Estimates, from a fitted model

Columns: ML-estimated electron effective mass m_e* [m₀]; ML-estimated formation enthalpy [eV/atom]; ML-estimated Debye characteristic temperature [K]; ML-estimated melting point [K]
Ge0.49Pb0.51C: 0.243, 0.61, 354, 1189
cerium thallium selenide Ce2Tl4Se5: 5.7, -1.2, 155, 1268
CdSb10Se10S6: 0.315, -0.29, 188, 844
KEr2BeAsP2: 0.51, -1.1, 271, 1729
zinc magnesium phosphide ZnMg2P2: 0.315, -0.69, 428, 1564
SbI: 0.221, -0.20, 125, 594
SmHSeO5: 0.66, -2.0, 356, 1065
Mg5Te4S: 0.250, -1.2, 213, 1448
Te0.4Sn0.6O2: 0.84, -1.6, 363, 1396
barium indium gallium telluride Ba2In1.98Ga0.02Te5: 0.182, -1.1, 157, 1152
zinc tin telluride ZnSnTe2: 0.293, -0.37, 183, 970
Tb3SbO3: 2.03, -3.1, 292, 2138
Ca5Si2As6: 0.478, -1.0, 313, 1603
Ti0.0075Cd1.15In1.7Sn0.1425O4: 0.221, -1.7, 357, 1786
lead barium selenide Pb0.8Ba0.2Se: 0.114, -0.8, 175, 1327
TiCl1.8F0.2: 4.53, -1.9, 247, 975
ruthenium bromide RuBr4 (Cmmm): 3.46, -0.39, 128, 466
FSe (I4/mcm): 1.04, -1.0, 151, 321
cadmium manganese telluride Cd0.36Mn0.64Te: 0.68, -0.50, 165, 1247
In1.7Co0.0575Cd1.0925Sn0.15O4: 0.224, -1.7, 365, 1819
Cd1.45In1.1Sn0.45O3.92N0.08 (Fd-3m): 0.198, -1.6, 362, 1694
cadmium manganese oxide Cd0.29Mn0.71O: 0.333, -1.8, 428, 1738
cobalt bromide CoBr (F-43m): 2.71, -0.48, 167, 901